Output of a DFT surrogate for known or invented materials.

We ran ML-r2SCAN on orthorhombic La2CuSi3 (lanthanum copper silicide) (space group Fmmm) and found that its small-sphere absorption in water over the 700–1350 nm range is 4.88 μm²/μm³. We ran ML-HSE06+SOC on the junction between Ga0.8125In0.1875Sb and Al0.9375In0.0625Sb grown on AlAs0.125Sb0.875(001) and found that its estimated band gap Eg of In0.0625Al0.9375Sb is 1.40 eV. When hexagonal Ni2PtAuAs2 (nickel platinum gold arsenide) (space group P-6m2) is calculated with ML-r2SCAN+rVV10 (remark: probably metallic, and in good metals electrons carry most of the heat), the κph,min is 0.628 W/m-K. When AuSrF4 (space group P21/c) is calculated with ML-r2SCAN, the vibrational free energy F_vib at T = 298 K is -9 meV/atom. We ran ML-r2SCAN shifted to the HSE06 gap on tetragonal TlAgNiF6 (thallium silver nickel fluoride) (space group P42nm) and found that its direct-transition absorption onset at α = 1 × 10⁴ cm⁻¹ is 2.13 eV. We ran ML-r2SCAN+rVV10 on the titanium disilicide (010) [Fddd]/monoclinic Ba2ZnO3(001) interface and found that its interfacial dipole shift is 2.70 eV. When monoclinic Ga2CrF8 (gallium chromium fluoride) (space group P21/c) is calculated with ML-r2SCAN+U, the refractive index n is 1.522. We ran ML-r2SCAN shifted to the HSE06 gap on hexagonal KEuP3O9 (space group P-6c2) and found that its double refraction for 589 nm light is 0.0159.